Estimates for ideal, clean interfaces

At the ML-predicted r²SCAN+rVV10 level, tetragonal Zr3Te(100) on hexagonal MnAs(10-10) shows a work per unit area to separate the interface into two free surfaces of 2.52 J/m².
According to ML-predicted r²SCAN+rVV10, Pm-3m LiTl(111) on P42/mnm TaO2(100) has a work per unit area to separate the interface into two free surfaces of 1.01 J/m².
At the ML-predicted r²SCAN+rVV10 level, tetragonal Sn(100) on chalcopyrite MgGeP2(110) (remark: this method failed a lab check: work of separation) shows a work per unit area to separate the interface into two free surfaces of 0.82 J/m².
According to ML-predicted r²SCAN+rVV10, β-BaO2H2(001) on rhombohedral YI3(0001) has a work per unit area to separate the interface into two free surfaces of 0.22 J/m².
At the ML-predicted r²SCAN+rVV10 level, L12 ScRh3(110) on trigonal Ta2C(01-11) shows a work per unit area to separate the interface into two free surfaces of 4.9 J/m².
According to ML-predicted r²SCAN+rVV10, the interface between Al(001) and B-ended YB2(0001) (remark: this method has passed no lab check, and failed one on pairs that react) has a reversible work per unit area to separate the interface into two free surfaces of 4.02 J/m².
At the ML-predicted r²SCAN+rVV10 level, P6/mmm ZrB2(10-11) on F-43m ZnTe(110) (remark: this method failed a lab check: work of separation) shows a work per unit area to separate the interface into two free surfaces of 1.29 J/m².
According to ML-predicted r²SCAN+rVV10, δ-NbN(100) on cubic ScAs(100) has a work per unit area to separate the interface into two free surfaces of 1.26 J/m².
According to ML-predicted r²SCAN+rVV10, hexagonal Mg(0001) on tetragonal NbTe4(111) has a work per unit area to separate the interface into two free surfaces of 1.01 J/m².
According to ML-predicted r²SCAN+rVV10, hexagonal Ru7B3(0001) on rhombohedral Sb(0001) has a work per unit area to separate the interface into two free surfaces of 2.74 J/m².
According to ML-predicted r²SCAN+rVV10, α-Ti3AlC2(0001) on tetragonal CuGaS2(101) (remark: this method failed a lab check: work of separation) has a work per unit area to separate the interface into two free surfaces of 3.22 J/m².
At the ML-predicted r²SCAN+rVV10 level, cubic LaPb3(100) on tetragonal Co2B(110) shows a work per unit area to separate the interface into two free surfaces of 3.11 J/m².
According to ML-predicted r²SCAN+rVV10, cubic NbO(100) on fcc Pb(111) has a work per unit area to separate the interface into two free surfaces of 2.1 J/m².
According to ML-predicted r²SCAN+rVV10, tetragonal Ti2N(110) on rhombohedral NaYS2(10-14) (remark: this method failed a lab check: work of separation) has a work per unit area to separate the interface into two free surfaces of 1.35 J/m².
According to ML-predicted r²SCAN+rVV10, cubic Fe(100) on orthorhombic CaZrO3(010) (remark: this method failed a lab check: work of separation) has a work per unit area to separate the interface into two free surfaces of 2.1 J/m².
At the ML-predicted r²SCAN+rVV10 level, monoclinic HfSe3(10-1) on cubic CdTe(110) shows a work per unit area to separate the interface into two free surfaces of 0.23 J/m².